Estimates for ideal, clean interfaces

cubic ScAuSn (100) covered by cubic YMg (110); surrogate r2SCAN+rVV10 (remark: this method failed a lab check: work of separation); interface separation energy: 2.05 J/m^2
cubic MgSe2 (110) covered by L12 NbRh3 (110); surrogate r2SCAN+rVV10 (remark: this method failed a lab check: work of separation); interface separation energy: 3.22 J/m^2
monoclinic BaBiO3 (010) covered by chalcopyrite CuAlTe2 (001); surrogate r2SCAN+rVV10; interface separation energy: 0.89 J/m^2
I4/mcm RbN3(100) on I-42d CuPN2(110); surrogate r2SCAN+rVV10; interface separation energy: 0.62 J/m^2
trigonal CaMg2N2 (0001) covered by hexagonal Dy (0001); surrogate r2SCAN+rVV10 (remark: this method failed a lab check: work of separation); interface separation energy: 1.71 J/m^2
monoclinic Pd7Se2 (001) covered by orthorhombic Pd7Se4 (010); surrogate r2SCAN+rVV10; interface separation energy: 2.22 J/m^2
trigonal CaMg2Bi2 (10-11) covered by rhombohedral LiNbO3 (11-20); surrogate r2SCAN+rVV10; interface separation energy: 0.99 J/m^2
cubic RbCl (110) covered by cubic SrPd2 (110); surrogate r2SCAN+rVV10 (remark: this method failed a lab check: work of separation); interface separation energy: 0.49 J/m^2
cubic SrMg (100) covered by tetragonal HfH2 (112); surrogate r2SCAN+rVV10; interface separation energy: 1.94 J/m^2
tetragonal AgInS2 (101) covered by hexagonal TaB2 (10-11); surrogate r2SCAN+rVV10 (remark: this method failed a lab check: work of separation); interface separation energy: 1.13 J/m^2
P4/mmm CuAu(110) on Fd-3m LuIr2(111); surrogate r2SCAN+rVV10; interface separation energy: 3.35 J/m^2
P63mc BeO(10-10) on R-3m RbTbSe2(10-14); surrogate r2SCAN+rVV10; interface separation energy: 0.7 J/m^2
tetragonal ZrO2 (101) covered by orthorhombic Pt2Ge3 (100); surrogate r2SCAN+rVV10 (remark: this method failed a lab check: work of separation); interface separation energy: 1.06 J/m^2
rhombohedral InF3 (0001) covered by hexagonal BaAg5 (0001); surrogate r2SCAN+rVV10 (remark: this method failed a lab check: work of separation); interface separation energy: 1.71 J/m^2
chalcopyrite CaGeN2 (001) covered by cubic ZrB12 (100); surrogate r2SCAN+rVV10 (remark: this method failed a lab check: work of separation); interface separation energy: 3.25 J/m^2
I41/amd YSi2(001) on Fdd2 Y3Ge5(001); surrogate r2SCAN+rVV10; interface separation energy: 2.27 J/m^2
P63/mmc Dy(0001) on P4/mmm MnIr(101); surrogate r2SCAN+rVV10; interface separation energy: 3.62 J/m^2
orthorhombic SiS2 (110) covered by tetragonal Mn3Ga (001); surrogate r2SCAN+rVV10 (remark: this method failed a lab check: work of separation); interface separation energy: 1.19 J/m^2
tetragonal Ti4O5 (101) covered by hexagonal PtSn (10-11); surrogate r2SCAN+rVV10; interface separation energy: 3.35 J/m^2
rhombohedral NaInSe2 (01-12) covered by orthorhombic SrNb6O16 (010); surrogate r2SCAN+rVV10; interface separation energy: 0.87 J/m^2
antifluorite Na2O (111) covered by α-Ta (110); surrogate r2SCAN+rVV10 (remark: this method failed a lab check: work of separation); interface separation energy: 0.48 J/m^2
tetragonal Sn (101) covered by hexagonal Pd2Si (0001); surrogate r2SCAN+rVV10; interface separation energy: 2.17 J/m^2
hexagonal Nb3S4 (11-20) covered by cubic RhSi (100); surrogate r2SCAN+rVV10; interface separation energy: 1.2 J/m^2
rhombohedral B (01-12) covered by monoclinic BiVO4 (010); surrogate r2SCAN+rVV10; interface separation energy: 3.29 J/m^2
orthorhombic BaAg2 (011) covered by hcp Er (10-10); surrogate r2SCAN+rVV10; interface separation energy: 1.52 J/m^2
perovskite GdScO3 (110) covered by trigonal Ta2C (0001); surrogate r2SCAN+rVV10 (remark: this method failed a lab check: work of separation); interface separation energy: 2.22 J/m^2
B-terminated ReB2 (0001) (rhenium diboride type)–Pb (001) interface; surrogate r2SCAN+rVV10 (remark: this method has passed no lab check, and failed one on pairs that react); work of interfacial separation per unit area: 0.92 J/m^2
hexagonal WC (10-10) covered by cubic Co2MnSi (111); surrogate r2SCAN+rVV10; interface separation energy: 4.73 J/m^2
tetragonal Ca3BN3 (110) covered by orthorhombic BaPd (010); surrogate r2SCAN+rVV10 (remark: this method failed a lab check: work of separation); interface separation energy: 0.76 J/m^2
orthorhombic NiSi (011) covered by hcp Tl (10-10); surrogate r2SCAN+rVV10; interface separation energy: 1.48 J/m^2
P63/mmc Ru(0001) on Fm-3m NaH(100); surrogate r2SCAN+rVV10 (remark: this method failed a lab check: work of separation); interface separation energy: 1.32 J/m^2
cubic CoSi2 (111) covered by hexagonal BaAg5 (0001); surrogate r2SCAN+rVV10; interface separation energy: 2.03 J/m^2